Surrogate-model predictions

ML-predicted HSE06 gives a nearest-neighbor pair of a Be atom at an interstitial site and Ag replacing a Ga atom in wurtzite GaN (P63mc) (remark: shallow levels aren't counted) a transition level above valence band (+1/0) of 0.63 eV.

ML-predicted r2SCAN predicts that the interstitial F atom in fcc Ag has a migration barrier of 0.32 eV.

surrogate HSE06 gives the C_O substitutional defect and the S-on-O substitution on neighbouring sites in bixbyite In2O3 (remark: shallow levels aren't counted) a E(+6/+4) − E_VBM of 1.19 eV.

ML-HSE06 predicts that substitutional Se on the As sublattice next to Zn replacing a Ga atom in In0.5Ga0.5As, with In and Ga in alternate (001) planes (the real alloy is mostly random) has a binding energy (positive if they attract) (Se_As(+1) + Zn_Ga(-1) → Se_As–Zn_Ga(0)) of 0.48 eV.

ML-predicted r2SCAN gives Fe atom at an interstitial site with charge +3 in ZnO (P63mc) (wurtzite) a rate-limiting migration barrier of 0.9 eV.

ML-HSE06 predicts that the Se_Te–V_Te complex in the +2 charge state in zinc-blende ZnTe has a migration barrier of 1.52 eV.

ML-predicted HSE06 gives a complex of a Li interstitial and a Mn interstitial in silicon a binding energy with pair and constituents neutral of 0.49 eV.

ML-estimated HSE06 predicts that Cl interstitial carrying total charge +1 in rock-salt MgO has a migration energy of 1.57 eV.

ML-HSE06 gives mobile interstitial Co in charge state +1 in SiC (P63mc) (4H) a diffusion barrier of 2.27 eV.

ML-HSE06 gives a Te atom occupying a Ge site paired with interstitial K in diamond-cubic Ge a binding energy of the +1 complex of 0.07 eV.

ML-estimated HSE06 predicts that the Be-on-La substitution adjacent to N at a site normally held by O in rhombohedral LaAlO3 (remark: shallow levels aren't counted) has a thermodynamic +4/+3 level above the valence band of 0.46 eV.

ML-estimated HSE06 predicts that C on N's site next to Se on N's site in Si2N2O (Cmc21) has a binding energy in the neutral charge state of 3.58 eV.